# ML estimates for materials that may not exist

Nb7Ni2Rh4 in I-4, No. 82, (100) face
functional: ML-DFT (r2SCAN)
tensile surface stress τ averaged over in-plane directions: 2.4 N/m

RbTiIO6 in P6322, No. 182
functional: ML-DFT (r2SCAN)
largest phonon band gap: 53 cm-1

Ba3ZnP2 in Pnma
functional: ML-r2SCAN+SOC
linear spin-splitting coefficient of the conduction band: 0.000 eV Å

YInTe2 in C2/m, No. 12
functional: ML-r2SCAN+rVV10 shifted to the HSE06 gap
theoretical maximum power conversion efficiency of a 0.5 μm thick solar cell from direct absorption: 13 %

GeS4 in C2, No. 5
functional: ML-r2SCAN+rVV10
vibrational Helmholtz energy A_vib at 200 K: 22 meV/atom

Y3PS in P3m1, No. 156
functional: ML-r2SCAN+rVV10
Young's modulus E: 108 GPa

La2ZrAu3Al4 in P-4m2, No. 115
functional: ML-DFT (r2SCAN)
L* (CIELAB colour): 78

CaMgGa3 in Pmn21
functional: ML-DFT (r2SCAN)
absorption cross section per particle volume (C_abs/V) for a small sphere immersed in water, 700 to 1350 nm: 4.3 μm²/μm³

RbCdScCl6 in P-31c, No. 163
functional: ML-r2SCAN+rVV10
in-plane (ab) hole effective mass: 10 m₀

ThIn in Pbcm, No. 57
functional: ML-DFT (r2SCAN)
reflectivity for light of wavelength 633 nm: 62 %

HfMoZn4 in Pm, No. 6
functional: ML-DFT (r2SCAN)
Debye-averaged speed of sound: 3.1 km/s

Er3AuC2 in P63/mmc, No. 194
functional: ML-DFT (r2SCAN)
reflectivity for light of wavelength 633 nm: 56 %